These calculated values have been blurred a little, so none is exact

Crystal & Symmetry & System & Theory & Remark & Result \\
\hline
TiO$_{2}$ & #136 & Fe interstitial migration, rutile, q=+3, unpaired electrons: 3 & approximate r2SCAN & The test that the top is a first-order saddle didn't settle; If the spin changes on the way, to 5 unpaired electrons, the barrier in r2SCAN could be as low as 0.20 eV; In HSE06 the form with 5 unpaired electrons is 0.30 eV lower, and its own barrier is 0.24 eV & E$_{m}$ along [0 0 1] 0.43 eV \\
CaF$_{2}$ & #225 & V$_\text{Ca}$-mediated Ni$_\text{Ca}$ diffusion, fluorite-type, q=-2, unpaired electrons: 2 & approximate HSE06 & - & E$_{m}$ (3D) 1.04 eV \\
Ge & Fd-3m & W migration by the interstitial mechanism, diamond-cubic, charge 0 & approximate r2SCAN & At the highest saddle the closed shell isn't the lowest electronic state; If the spin changes on the way, to 2 unpaired electrons, the barrier in r2SCAN in the smaller cell could be as low as 0.76 eV; If the spin changes on the way, to 4 unpaired electrons, the barrier in r2SCAN in the smaller cell could be as low as 0.84 eV & E$_{m}$ (3D) 1.13 eV \\
BAs & #216 & Br interstitial migration, zinc-blende, q=+1 & approximate r2SCAN & - & E$_{m}$ (3D) 1.11 eV \\
GaP & #216 & Au interstitial migration, zinc-blende, q=-1 & approximate r2SCAN & - & E$_{m}$ (3D) 0.91 eV \\
Al2O3 & C2/m & Br migration by the interstitial mechanism, θ-phase, charge -1 & approximate HSE06 & In r2SCAN a form with the displaced host atom further from the guest, or the host further rearranged, lies up to 0.5 eV below the lowest compact form & E$_{m}$ along [0 1 0] 1.28 eV \\
Sc2O3 & Ia-3 & Mn migration by the interstitial mechanism, bixbyite, charge +3, unpaired electrons: 4 & approximate r2SCAN & - & E$_{m}$ (3D) 1.28 eV \\
ZnSe & #216 & Hf interstitial migration, zinc-blende, q=+2 & approximate HSE06 & - & E$_{m}$ (3D) 0.74 eV \\
HfSiO4 & I41/amd & Mn migration by the interstitial mechanism, zircon-type, charge 0, unpaired electrons: 3 & approximate r2SCAN & - & E$_{m}$ along [0 0 1] 0.43 eV \\
AlAs & #216 & V$_\text{As}$-mediated P$_\text{As}$ diffusion, zinc-blende, q=+1 & approximate r2SCAN & The lowest form's or the saddle's largest moves, in the smaller cell and then in HSE06, add up to over 0.8 Å, so HSE06's value is less sure & E$_{m}$ (3D) 2.64 eV \\
WS$_{2}$ & #194 & Mo interstitial migration, bulk 2H, q=0 & approximate r2SCAN & r2SCAN's barrier changed by -0.24 eV from the smaller supercell to the larger, so it may not be converged in the cell's size; In r2SCAN, at the lowest form or the saddle, the supercell's whole layers have slid past each other by 0.3 Å, which one atom in a real crystal can't cause, so the real barrier may differ & migration energy barrier E$_{m}$ parallel to the (0 0 1) plane 0.92 eV \\
Cu$_{2}$O & #224 & Pt interstitial migration, cuprite, q=0 & approximate r2SCAN & The lowest form's or the saddle's largest moves, in the smaller cell and then in HSE06, add up to over 0.8 Å, so HSE06's value is less sure & E$_{m}$ (3D) 0.64 eV \\
CdTe & #216 & V$_\text{Cd}$-mediated Be$_\text{Cd}$ diffusion, zinc-blende, q=-2 & approximate HSE06 & The lowest form's or the saddle's largest moves, in the smaller cell and then in HSE06, add up to over 0.8 Å, so HSE06's value is less sure & E$_{m}$ (3D) 1.14 eV \\
In2O3 & Ia-3 & Fe migration by the interstitial mechanism, bixbyite, charge +2, unpaired electrons: 4 & approximate r2SCAN & - & E$_{m}$ (3D) 0.65 eV \\
TiSi$_{2}$ & #70 & V$_\text{Ti}$-mediated Mo$_\text{Ti}$ diffusion, C54 & approximate r2SCAN & In r2SCAN the search met a form with two or more host atoms on other elements' sites, 1.2 eV under the path's top & E$_{m}$ (3D) 4.84 eV \\
WSe$_{2}$ & #194 & Fe interstitial migration, bulk 2H, q=+1, unpaired electrons: 3 & approximate HSE06 & - & migration energy barrier E$_{m}$ parallel to the (0 0 1) plane 0 eV \\
MoS$_{2}$ & #194 & H interstitial migration, bulk 2H, q=+1 & approximate HSE06 & - & migration energy barrier E$_{m}$ parallel to the (0 0 1) plane 0.49 eV \\
HfO$_{2}$ & #14 & Be interstitial migration, monoclinic, q=+2 & approximate r2SCAN & - & E$_{m}$ along [0 0 1] 0.52 eV \\
SiC & #216 & V$_\text{Si}$-mediated Bi$_\text{Si}$ diffusion, 3C, q=0, unpaired electrons: 1 & approximate HSE06 & The lowest form's or the saddle's largest moves, in the smaller cell and then in HSE06, add up to over 0.8 Å, so HSE06's value is less sure & E$_{m}$ (3D) 5.67 eV \\
Mo & #229 & V$_\text{Mo}$-mediated Si$_\text{Mo}$ diffusion, bcc & approximate r2SCAN & - & E$_{m}$ (3D) 1.26 eV \\
InGaAs2 & P-4m2 & Cr migration by the interstitial mechanism, ordered zinc-blende, charge +1, unpaired electrons: 5 & approximate r2SCAN & - & migration energy barrier E$_{m}$ parallel to the (0 0 1) plane 0.56 eV \\
BN & #216 & S interstitial migration, zinc-blende, q=+2, unpaired electrons: 2 & approximate r2SCAN & If the spin changes on the way, to 0 unpaired electrons, the barrier in r2SCAN could be as low as 4.10 eV; If the spin changes on the way, to 0 unpaired electrons, the barrier in HSE06 could be as low as 4.08 eV & E$_{m}$ (3D) 5.13 eV \\
YOF & #166 & Ar interstitial migration, rhombohedral, q=0 & approximate HSE06 & - & migration energy barrier E$_{m}$ parallel to the (0 0 1) plane 1.01 eV \\
C & #227 & Mn interstitial migration, diamond-cubic, q=0, unpaired electrons: 1 & approximate HSE06 & If the spin changes on the way, to 3 unpaired electrons, the barrier in r2SCAN could be as low as 1.38 eV; If the spin changes on the way, to 3 unpaired electrons, the barrier in HSE06 could be as low as 0.82 eV & E$_{m}$ (3D) 1.16 eV \\
ZnTe & #216 & H interstitial migration, zinc-blende, q=-1 & approximate HSE06 & - & E$_{m}$ (3D) 1 eV \\
LiTaO$_{3}$ & #161 & Zn interstitial migration, rhombohedral, q=+2 & approximate r2SCAN & - & migration energy barrier E$_{m}$ parallel to the (0 0 1) plane 1.82 eV \\
GaAs & #216 & V$_\text{Ga}$-mediated Fe$_\text{Ga}$ diffusion, zinc-blende, q=-3, unpaired electrons: 5 & approximate r2SCAN & - & E$_{m}$ (3D) 2.6 eV \\
SnO$_{2}$ & #136 & B interstitial migration, rutile, q=+3 & approximate r2SCAN & - & E$_{m}$ along [0 0 1] 0.96 eV \\
GeO$_{2}$ & #136 & Br interstitial migration, rutile, q=-1 & approximate r2SCAN & - & E$_{m}$ (3D) 1.29 eV \\
GaN & #186 & Fe interstitial migration, wurtzite, q=+1, unpaired electrons: 3 & approximate HSE06 & - & migration energy barrier E$_{m}$ parallel to the (0 0 1) plane 1.02 eV \\
YF3 & Pnma & Pd migration by the interstitial mechanism, orthorhombic, charge 0 & approximate r2SCAN & - & E$_{m}$ along [0 1 0] 0.59 eV \\
BeO & P63mc & Co migration by the interstitial mechanism, wurtzite, charge +1, unpaired electrons: 2 & approximate r2SCAN & - & migration energy barrier E$_{m}$ parallel to the (0 0 1) plane 0.91 eV \\